Estimated by a model fitted to DFT

compound; method; remark; work of separation [J/m²]
P42/mnm TiO2(100) on P63/mmc BaAgP(10-10); surrogate r²SCAN+rVV10; -; 0.54
Ag (110) grown on LiRhO2 (10-14); surrogate r²SCAN+rVV10; this method failed a lab check: work of separation; 1.45
MgAg (100) grown on MgF2 (101); surrogate r²SCAN+rVV10; this method failed a lab check: work of separation; 0.64
LaZn5 (10-10) grown on Cr3C2 (001); surrogate r²SCAN+rVV10; -; 3.18
cubic La (111) grown on TaC (100); surrogate r²SCAN+rVV10; -; 2.5
RuO2 (101) grown on Nb5N6 (0001); surrogate r²SCAN+rVV10; -; 3.24
PrPt2 (110) grown on La2Si2O7 (011); surrogate r²SCAN+rVV10; this method failed a lab check: work of separation; 1.59
SrHg (110) grown on ScGe2 (021); surrogate r²SCAN+rVV10; -; 1.83
I-42d CuGaSe2(101) on P-4m2 AlGaAs2(100) [zincblende (110)]; surrogate r²SCAN+rVV10; -; 0.74
bcc W (100) grown on V3B2 (110); surrogate r²SCAN+rVV10; -; 5.82
Ir4Si5 (100) grown on β-W (111); surrogate r²SCAN+rVV10; -; 4.92
PdCoO2 (01-12) grown on SrP (10-10); surrogate r²SCAN+rVV10; this method failed a lab check: work of separation; 1.79
β-NaFeO2-type LiGaO2 (100)–Sr (001) interface; surrogate r²SCAN+rVV10; this method failed a lab check: a work of adhesion's change between two substrates; 2.23
Fm-3m DyH2(111) on Pm-3m HoMg(110); surrogate r²SCAN+rVV10; -; 1.45
ZrSi (010) grown on Cu2ZnGeSe4 (001); surrogate r²SCAN+rVV10; this method failed a lab check: work of separation; 1.56
Fm-3m Cu(111) on P63/m PrBr3(11-20); surrogate r²SCAN+rVV10; this method failed a lab check: work of separation; 0.36